Surrogate-model predictions (not simulated directly):

Within ML-r²SCAN, quasi-harmonic to first order, Rb2TlCrF6 (Fm-3m) is found to have a r2SCAN-calculated average linear thermal expansivity at room temperature of 25 ×10⁻⁶ K⁻¹.

ZrIrZn (Cmcm) was studied in ML-r²SCAN, quasi-harmonic to first order, where its r2SCAN-calculated average linear thermal expansivity at room temperature equals 9 ×10⁻⁶ K⁻¹.

Within ML-r²SCAN, quasi-harmonic to first order, Y4AlGe8 (Pmm2) is found to have a r2SCAN-calculated average linear thermal expansivity at room temperature of 14 ×10⁻⁶ K⁻¹.

V3N5 (Cmcm) was studied in ML-r2SCAN, where its average linear thermal expansion coefficient at room temperature equals 7 ×10⁻⁶ K⁻¹.

AgCoO2 (R-3m) was studied in ML-r2SCAN, where its average linear thermal expansion coefficient at room temperature equals 6 ×10⁻⁶ K⁻¹.

Within ML-r2SCAN, Ba2InN (Cmcm) is found to have an average linear thermal expansion coefficient at room temperature of 19 ×10⁻⁶ K⁻¹.

Within ML-r²SCAN, quasi-harmonic to first order, HZn3 (Pnma) is found to have a r2SCAN-calculated average linear thermal expansivity at room temperature of 26 ×10⁻⁶ K⁻¹.

Within ML-r²SCAN, quasi-harmonic to first order, rock-salt PrP is found to have a r2SCAN-calculated average linear thermal expansivity at room temperature of 9 ×10⁻⁶ K⁻¹.

Sr2MnN (Pmmn) was studied in ML-r²SCAN, quasi-harmonic to first order, where its r2SCAN-calculated average linear thermal expansivity at room temperature equals 13 ×10⁻⁶ K⁻¹.

Within ML-r²SCAN, quasi-harmonic to first order, Cu6As3Ir4Pd3 (Pnma) is found to have a r2SCAN-calculated average linear thermal expansivity at room temperature of 12 ×10⁻⁶ K⁻¹.

Sc2V4Pd2O13 (R-3) was studied in ML-r²SCAN, quasi-harmonic to first order, where its r2SCAN-calculated average linear thermal expansivity at room temperature equals 7 ×10⁻⁶ K⁻¹.

Within ML-r2SCAN, GaBSbAs (F-43m) is found to have an average linear thermal expansion coefficient at room temperature of 6 ×10⁻⁶ K⁻¹.

Within ML-r²SCAN, quasi-harmonic to first order, Ta20Fe7Ni7Mo3 (Pnma) is found to have a r2SCAN-calculated average linear thermal expansivity at room temperature of 7 ×10⁻⁶ K⁻¹.

Within ML-r²SCAN, quasi-harmonic to first order, Ti8Cr7Ge3C6 (P6_3/mmc) is found to have a r2SCAN-calculated average linear thermal expansivity at room temperature of 8 ×10⁻⁶ K⁻¹.

Er6Nb2Fe9Ge2Mo6 (I4mm) was studied in ML-r²SCAN, quasi-harmonic to first order, where its r2SCAN-calculated average linear thermal expansivity at room temperature equals 8 ×10⁻⁶ K⁻¹.

BTi3N2 (P6_3/mmc) was studied in ML-r²SCAN, quasi-harmonic to first order, where its r2SCAN-calculated average linear thermal expansivity at room temperature equals 7 ×10⁻⁶ K⁻¹.

FeB (P4/mmm) was studied in ML-r2SCAN, where its average linear thermal expansion coefficient at room temperature equals 8 ×10⁻⁶ K⁻¹.

Lu2IrZn2 (C2/m) was studied in ML-r²SCAN, quasi-harmonic to first order, where its r2SCAN-calculated average linear thermal expansivity at room temperature equals 12 ×10⁻⁶ K⁻¹.

Within ML-r²SCAN, quasi-harmonic to first order, Ti33GeSi14 (F222) is found to have a r2SCAN-calculated average linear thermal expansivity at room temperature of 8 ×10⁻⁶ K⁻¹.

Within ML-r2SCAN, ordered Zr0.5Ti0.5N (I-4m2) is found to have an average linear thermal expansion coefficient at room temperature of 7 ×10⁻⁶ K⁻¹.

YPtSn3 (I4mm) was studied in ML-r2SCAN, where its average linear thermal expansion coefficient at room temperature equals 14 ×10⁻⁶ K⁻¹.

Within ML-r²SCAN, quasi-harmonic to first order, SrScO3 (Pm-3m) is found to have a r2SCAN-calculated average linear thermal expansivity at room temperature of 12 ×10⁻⁶ K⁻¹.

Within ML-r2SCAN, ZnPt (P4/mmm) is found to have an average linear thermal expansion coefficient at room temperature of 12 ×10⁻⁶ K⁻¹.

Zr5Al3 (P6_3/mcm) was studied in ML-r2SCAN, where its average linear thermal expansion coefficient at room temperature equals 8 ×10⁻⁶ K⁻¹.